Surrogate-model predictions

{"compound": "P63/mmc Re(10-11) on C2/m Ca3V2O8(201)", "method": "estimated r²SCAN+rVV10", "remark": "this method failed a lab check: work of separation", "work of interfacial separation [J/m²]": 1.85}
{"compound": "film of LiGa(110) [Fd-3m] on Ti5Se4(100) [I4/m]", "method": "estimated r²SCAN+rVV10", "work of interfacial separation [J/m²]": 0.9}
{"compound": "film of Tc(10-10) [P63/mmc] on NdOCl(001) [P4/nmm]", "method": "estimated r²SCAN+rVV10", "remark": "this method failed a lab check: work of separation", "work of interfacial separation [J/m²]": 0.65}
{"compound": "P4/mbm KAlF4(001) on Fm-3m BaO(100)", "method": "estimated r²SCAN+rVV10", "work of interfacial separation [J/m²]": 0.25}
{"compound": "film of Mo5Si3(100) [I4/mcm] on Y2Ge2O7(001) [P43212]", "method": "estimated r²SCAN+rVV10", "remark": "this method failed a lab check: work of separation", "work of interfacial separation [J/m²]": 1.55}
{"compound": "I4/mmm In(110) on P6222 NbGe2(10-11)", "method": "estimated r²SCAN+rVV10", "work of interfacial separation [J/m²]": 1.66}
{"compound": "film of TaN(10-10) [P-6m2] on Zr(0001) [P63/mmc]", "method": "estimated r²SCAN+rVV10", "work of interfacial separation [J/m²]": 3.93}
{"compound": "Fm-3m NdSe(100) on P63/mmc PtSn(10-10)", "method": "estimated r²SCAN+rVV10", "work of interfacial separation [J/m²]": 1.5}